Machine-learning estimates, not calculations

Task: estimate the ML-predicted DFT-HSE06 result for a substitutional vanadium impurity complexed with a substitutional Sb impurity in diamond cubic silicon (remark: shallow levels aren't counted).
Answer: transition level ε(2+/1+) measured down from the CBM 1.02 eV

Q: What does ML-predicted DFT-HSE06 give for Si on In's site next to Te on O's site in bixbyite In2O3 (space group Ia-3)?
A: The binding energy (Si_In^1+ + Te_O^4+ -> (Si_In-Te_O)^5+, positive if bound) is 0.47 eV.